monoclinic K18Y5Nb2Se6O15 (Pc, monoclinic) was studied in ML-r2SCAN, quasi-harmonic to first order, where its mean linear thermal expansion at 300 K by r2SCAN equals 17.9 10⁻⁶/K.

Within ML-r2SCAN, quasi-harmonic to first order, monoclinic SrYScTe4 (P2/m, monoclinic) is found to have a mean linear thermal expansion at 300 K by r2SCAN of 12.9 10⁻⁶/K.